chalcopyrite ZnSiSb2 was studied in ML-r2SCAN+rVV10 and r2SCAN, where its average LO phonon energy equals 27.4 meV. Within ML-DFT-r2SCAN, Al4CaON4 (R3m) is found to have an average LO phonon energy of 91.3 meV. RhLa2SbO7 (Pmn21) was studied in ML-DFT-r2SCAN, where its average LO phonon energy equals 51.0 meV. Within ML-DFT-r2SCAN, SnMgP2 (Pna21) is found to have an average LO phonon energy of 44.5 meV. Rb10Ti4Pt6S25 (P21) was studied in ML-r2SCAN+rVV10 and r2SCAN, where its average LO phonon energy equals 18.3 meV. YZnO5P (P-1) was studied in ML-DFT-r2SCAN, where its average LO phonon energy equals 61.0 meV. La2O2Se (I-43m) was studied in ML-DFT-r2SCAN, where its average LO phonon energy equals 45.3 meV. Within ML-DFT-r2SCAN, Sn2SrCl6 (Pmn21) is found to have an average LO phonon energy of 23.4 meV. Within ML-DFT-r2SCAN, Cd20Nb4Ta6O45 (P21/c) is found to have an average LO phonon energy of 59.9 meV. ordered WSe0.5S1.5 (Pm) was studied in ML-r2SCAN+rVV10 and r2SCAN, where its average LO phonon energy equals 35.2 meV. Within ML-DFT-r2SCAN, CsHf2P3O12 (R-3c) is found to have an average LO phonon energy of 66.3 meV. AlYSe3 (P21/m) was studied in ML-r2SCAN+rVV10 and r2SCAN, where its average LO phonon energy equals 29.9 meV. PtNdSbO6 (P312) was studied in ML-DFT-r2SCAN, where its average LO phonon energy equals 49.7 meV. SrRh2O4 (Fd-3m) was studied in ML-DFT-r2SCAN, where its average LO phonon energy equals 49.9 meV. Ba2NaO3Br (P31m) was studied in ML-DFT-r2SCAN, where its average LO phonon energy equals 34.0 meV. Within ML-DFT-r2SCAN, TlInB2O6 (R32) is found to have an average LO phonon energy of 55.2 meV.